Estimates, from a fitted model

# ML-estimated direct gap [electron volts]; ML-estimated volume per atom [Å³]; ML-estimated Young's modulus [gigapascals]; ML-estimated modulus of compression [GPa]; ML-estimated energy of formation [eV/atom]
BeGeAs2 1.72, 19.6, 128, 78, -0.21
Li2NiH6C4N4O3 4.04, 10.8, 32.7, 23.6, -0.56
GeS0.3Se0.7 1.31, 22, 49.1, 37.7, -0.30
CrGeSe3 1.59, 22, 54, 41.0, -0.54
SrTlCuBiSe4 1.15, 27, 48.2, 39.3, -0.79
Al1.1Ga0.9O3 6.83, 9.2, 334, 224, -2.9
Mg0.02Be0.98Te 3.45, 22, 94, 65, -0.49
InSBr 3.47, 27, 31.7, 21.0, -0.9
Sr2Al2Se5 3.14, 27, 53, 42.2, -1.7
As0.93Sn0.07 1.08, 24, 62, 38.6, 0.01
Al2BeSe4 3.49, 22, 77, 56, -1.0
KLi2Sb 1.98, 26, 37.3, 21.3, -0.64
Rb2AgBiBr1.25Cl4.75 3.37, 31, 23.3, 25.6, -1.4
LaMoN3 1.91, 12.9, 190, 161, -1.0
GaP0.99Bi0.01 2.35, 20, 134, 86, -0.50
N0.01C0.99 5.66, 6.1, 934, 376, -0.02